Estimated by a model fitted to DFT

Within estimated r2SCAN+rVV10, orthorhombic MoP2(111)/trigonal Ti6O(0001) is found to have a work of separation of 4.42 J m⁻².
Within estimated r2SCAN+rVV10, a La(111)/NaF(001) (rock salt structure) stack (remark: this method failed a lab check: a work of adhesion's change between two substrates) is found to have a work of separation of 0.5 J m⁻².
Within estimated r2SCAN+rVV10, P63/mmc PtSn(10-10) on P63/mmc Tm(0001) is found to have a work of separation of 3.22 J m⁻².
Within estimated r2SCAN+rVV10, body-centered cubic V(110)/cubic Cs2TeCl6(111) (remark: this method failed a lab check: work of separation) is found to have a work of separation of 2.19 J m⁻².
Within estimated r2SCAN+rVV10, Fm-3m Co(110) on Pnma HfSi(210) is found to have a work of separation of 4 J m⁻².
Within estimated r2SCAN+rVV10, P63/mmc Zr(0001) on P63/mmc ZrNi3(10-11) is found to have a work of separation of 4.76 J m⁻².
Within estimated r2SCAN+rVV10, tetragonal Ba2Nb5O9(001)/tetragonal ZnF2(100) (remark: this method failed a lab check: work of separation) is found to have a work of separation of 1.25 J m⁻².
cubic CdTe(111)A/rhombohedral Te4O9(0001) was studied in estimated r2SCAN+rVV10, where its work of separation equals 0.4 J m⁻².